Output of a DFT surrogate for possibly hypothetical materials.

MgZn₁₂ in I4/mmm, tetragonal; ML-r2SCAN meta-GGA; Re(ε) at 633 nm -34
NdAlC in R3̄m, rhombohedral; ML-r2SCAN+rVV10; Re(ε) at 633 nm 6
ZrPtAl in Pnma; ML-r2SCAN meta-GGA; Re(ε) at 633 nm 0
ZrTaBe₄ in F4̄3m, cubic; ML-r2SCAN meta-GGA; Re(ε) at 633 nm -2
Y₇Hf₂Th₃Cu in C222, orthorhombic; ML-r2SCAN meta-GGA; Re(ε) at 633 nm -5
ErAuSn in P6̄2m, hexagonal; ML-r2SCAN meta-GGA; Re(ε) at 633 nm 9
V₂ZnBi₃Rh₆ in P4̄3m, cubic; ML-r2SCAN meta-GGA; Re(ε) at 633 nm 4
Sn5SbSe4 in I4/m; ML-r2SCAN+rVV10; Re(ε) at 633 nm 1
W₂Ir₂RhC₅ in Imm2, orthorhombic; ML-r2SCAN meta-GGA; Re(ε) at 633 nm 8
Na2Sr12LiTi9O36 in P3m1; ML-r2SCAN meta-GGA; Re(ε) at 633 nm 4
Sr2GePdAl4 in Amm2; ML-r2SCAN meta-GGA; Re(ε) at 633 nm 2
Cr2MnGaN in Pmm2; ML-r2SCAN meta-GGA; Re(ε) at 633 nm 4
Ba₂Sr₂AlAg₃ in P2/m, monoclinic; ML-r2SCAN meta-GGA; Re(ε) at 633 nm -7
MgPd8Ga2 in C2/m; ML-r2SCAN meta-GGA; Re(ε) at 633 nm -7
Sc₈P₃OS₄ in R3̄m, rhombohedral; ML-r2SCAN meta-GGA; Re(ε) at 633 nm 1
Ho2InCuAgSn in P1; ML-r2SCAN meta-GGA; Re(ε) at 633 nm 1
TbMgCo in Cmcm; ML-r2SCAN meta-GGA; Re(ε) at 633 nm -5
Sc₂RuAg₃ in P4/mmm, tetragonal; ML-r2SCAN meta-GGA; Re(ε) at 633 nm -5
Ca₄La₃P₃Pt₁₄ in R3̄m, rhombohedral; ML-r2SCAN meta-GGA; Re(ε) at 633 nm -4
BaPd6Al12 in R-3m; ML-r2SCAN meta-GGA; Re(ε) at 633 nm -1
Sc6MgZn5 in C222; ML-r2SCAN meta-GGA; Re(ε) at 633 nm 0
Li2MgZr6Au9 in P-3m1; ML-r2SCAN meta-GGA; Re(ε) at 633 nm -3
Ba5Si2Te in I4/mcm; ML-r2SCAN meta-GGA; Re(ε) at 633 nm 6
LaW₄As₂ in P4₂/mnm, tetragonal; ML-r2SCAN meta-GGA; Re(ε) at 633 nm 10
Sc₄SnC₂Te in P3̄1m, trigonal; ML-r2SCAN meta-GGA; Re(ε) at 633 nm 3
Fe3Ru5 in P4/mmm; ML-r2SCAN meta-GGA; Re(ε) at 633 nm -15
Pt₂B in Pnnm, orthorhombic; ML-r2SCAN meta-GGA; Re(ε) at 633 nm 5
HfPdAs2 in Pnma; ML-r2SCAN meta-GGA; Re(ε) at 633 nm 5
SrNiGePd₄ in I4/mmm, tetragonal; ML-r2SCAN meta-GGA; Re(ε) at 633 nm -3
WNi6Al in I4mm; ML-r2SCAN meta-GGA; Re(ε) at 633 nm -2
NbIr₆Ge₅ in Cmmm, orthorhombic; ML-r2SCAN meta-GGA; Re(ε) at 633 nm 6
Y₄Pd₃Si in Pmm2, orthorhombic; ML-r2SCAN meta-GGA; Re(ε) at 633 nm -3